NaSbO3/Pb0.5Sr0.5HfO3 heterojunction on a (001) KTaO3 substrate
functional: an ML model of a dielectric-dependent hybrid + SOC
remark: this method failed a lab check
electron barrier from the first layer into the second: 2.5 eV

Ba3WO6 (tribarium tungstate) [#2]
functional: ML-DFT-r2SCAN
electronic permittivity: 4.1

Cl10F2InSc2Tl3V2 [#1], (011) surface
functional: ML-DFT-r2SCAN
surface energy: 0.1 J/m²

N5Zr8 [#115]
functional: ML-DFT-r2SCAN
plasma frequency: 2.9 eV